ML-r²SCAN predicts that the Ga–Sn antisite pair in La₂Co₃Ga₄Sn [Cm, no. 8] (charge: 0) has an energy to exchange two nearby atoms of -0.17 eV.

ML-r²SCAN predicts that the (310) surface plane of Ba₂AgSO₆ [I4/m, no. 87] (from the bulk band edges) has an ionization potential of 5.78 eV.

ML-r2SCAN+rVV10 with HSE06 band edges predicts that monolayer BiOBr on Au(100) (remark: this method failed a lab check) has an electron barrier of -0.20 eV.

ML-HSE predicts that amorphous gallium-germanium-arsenic (74 at.% Ga, 15 at.% Ge and 11 at.% As) (remark: a learned potential made the glass) has a predicted gap without tail states of 1.86 eV.